Machine-learning estimates for materials that may not exist (not first-principles results).

When Sr4ScV3O12 (I4/mmm) is calculated with ML-r²SCAN+U, the relative change in magnetic moment per unit volumetric strain, (dM/M)/(dV/V) is 0.7.
When Zr4CuBi3 (P4/mmm) is calculated with ML-r2SCAN meta-GGA, the relative change in magnetic moment per unit volumetric strain, (dM/M)/(dV/V) is 3.9.